Machine-learning estimates, not calculations

When cubic YSe(100) on top of anti-Ruddlesden–Popper Ca4Bi2O(001) is calculated with ML-predicted r2SCAN+rVV10 (remark: this method failed a lab check: work of separation), the ideal work of separation (W_sep) is 0.51 J m⁻².